Estimates for ideal, clean interfaces

crystal	theory	remark	result
Pnma Cr3C2(100) on Fm-3m YP(100)	ML-estimated r2SCAN+rVV10	-	ideal work of separation (W_sep) 2.64 J/m²
copper germanium telluride (010) on a sodium bromide (110) substrate	ML-estimated r2SCAN+rVV10	this method failed a lab check: work of separation	ideal work of separation (W_sep) 0.51 J/m²
platinum ditelluride (0001) on an YPt3(100) substrate	ML-estimated r2SCAN+rVV10	-	ideal work of separation (W_sep) 1.99 J/m²
iron(II) fluoride (101) on a SrMg2N2(10-11) substrate	ML-estimated r2SCAN+rVV10	-	ideal work of separation (W_sep) 1.39 J/m²
antimony(0001) on a bismuth oxyselenide (101) substrate	ML-estimated r2SCAN+rVV10	this method failed a lab check: work of separation	ideal work of separation (W_sep) 0.33 J/m²
protactinium(110) on an YbIn(111) substrate	ML-estimated r2SCAN+rVV10	-	ideal work of separation (W_sep) 2.45 J/m²
trichromium silicide (111) on a CdZnTe2(100) [zincblende (110)] substrate	ML-estimated r2SCAN+rVV10	this method failed a lab check: work of separation	ideal work of separation (W_sep) 2.01 J/m²
hafnium disilicide (010) on a magnesium sulfide (100) substrate	ML-estimated r2SCAN+rVV10	this method failed a lab check: work of separation	ideal work of separation (W_sep) 1.84 J/m²
I4/m Nb5Se4(100) on Fm-3m Co2MnSi(111)	ML-estimated r2SCAN+rVV10	-	ideal work of separation (W_sep) 1.91 J/m²
gold(001)/wurtzite-structured aluminum nitride (11−20)	ML-estimated r2SCAN+rVV10	this method failed its lab check	separation work 1.49 J/m²
Zr5Ge3(10-10) on a xenon difluoride (101) substrate	ML-estimated r2SCAN+rVV10	this method failed a lab check: work of separation	ideal work of separation (W_sep) 5.59 J/m²
Co2AlSi2(0001) on a barium disilicate (100) substrate	ML-estimated r2SCAN+rVV10	this method failed a lab check: work of separation	ideal work of separation (W_sep) 0.29 J/m²
hafnium(10-11) on a cesium fluoride (100) substrate	ML-estimated r2SCAN+rVV10	this method failed a lab check: work of separation	ideal work of separation (W_sep) 1.02 J/m²
Co2Al9(001) on a thorium oxyselenide (001) substrate	ML-estimated r2SCAN+rVV10	this method failed a lab check: work of separation	ideal work of separation (W_sep) 0.8 J/m²
P63/mmc Ta2GaC(0001) on I4/mcm Ni2B(101)	ML-estimated r2SCAN+rVV10	-	ideal work of separation (W_sep) 5.27 J/m²
CuAu(001) on an iridium trifluoride (01-12) substrate	ML-estimated r2SCAN+rVV10	this method failed a lab check: work of separation	ideal work of separation (W_sep) 2.07 J/m²
tantalum disilicide (0001) on a MgCu2(111) substrate	ML-estimated r2SCAN+rVV10	-	ideal work of separation (W_sep) 4.22 J/m²
iridium(100) on a Cs2HgO2(101) substrate	ML-estimated r2SCAN+rVV10	this method failed a lab check: work of separation	ideal work of separation (W_sep) 0.51 J/m²
rhodium(111) on a CaMg2Sb2(0001) substrate	ML-estimated r2SCAN+rVV10	this method failed a lab check: work of separation	ideal work of separation (W_sep) 2.19 J/m²
Pd(111) on Ni2Si(101) (Co2Si structure)	ML-estimated r2SCAN+rVV10	this method has passed no lab check, and failed one on pairs that react	separation work 4.24 J/m²
yttrium dihydride (111) on a hafnium(10-10) substrate	ML-estimated r2SCAN+rVV10	-	ideal work of separation (W_sep) 2.3 J/m²
osmium(10-10) on a ThNi2(10-10) substrate	ML-estimated r2SCAN+rVV10	-	ideal work of separation (W_sep) 5.34 J/m²
chromium tetraboride (001) on a hafnium(0001) substrate	ML-estimated r2SCAN+rVV10	-	ideal work of separation (W_sep) 4.65 J/m²
strontium(001)/B-terminated rhenium diboride-structured rhenium diboride (0001)	ML-estimated r2SCAN+rVV10	this method has passed no lab check, and failed one on pairs that react	separation work 2.2 J/m²